Task: estimate the ML-r2SCAN result for ScIr4Si2 in Cmmm.
Answer: B0 232 GPa

Task: estimate the ML-r2SCAN result for the (102) surface of MgAl2SiP4 in I-42m.
Answer: γ_surf 1.0 J m-2

Q: What does ML-r²SCAN+rVV10 give for Be₃ZnCd₄S₈ in Pc, No. 7?
A: The mh* is 1.1 m_0.

Task: estimate the ML-r²SCAN with HSE06 band edges result for V_F in BaGaSbO₃F₂ in P6₃/m, No. 176 (at the allowed chemical potentials that minimize its formation energy) (remark: further charges may be stable).
Answer: formation energy for EF in the middle of the band gap 0.7 eV

Q: What does ML-r²SCAN+rVV10 give for two-layer MnBr₂ (remark: this method failed a lab check)?
A: The interfacial work of separation is 0.20 J m-2.

Q: What does ML-r²SCAN+U+rVV10 give for K2TeOCl5 in I4mm?
A: The estimated electronic band gap is 0.6 eV.

Task: estimate the ML-r2SCAN result for Nd₄PTe₃ in Cmmm, No. 65.
Answer: E_form -1.8 eV per atom

Task: estimate the ML-r2SCAN result for Zn₄AuPt in P6/mmm, No. 191.
Answer: intraband plasma frequency 7.3 eV

Task: estimate the ML-r2SCAN result for tricopper silicide (100) in Fm-3m, No. 225.
Answer: γ_surf 1.4 J m-2

Q: What does ML-r2SCAN give for Fe₇V₈AlNb₂Si₁₀ in Immm, No. 71?
A: The E_form is -0.5 eV per atom.

Q: What does ML-r2SCAN give for YFO₃ in Pnma, No. 62?
A: The estimated electronic band gap is 3.8 eV.

Q: What does ML-r2SCAN give for Sr5Mg6Sn3Se4S10 in I-42d?
A: The static εr is 19.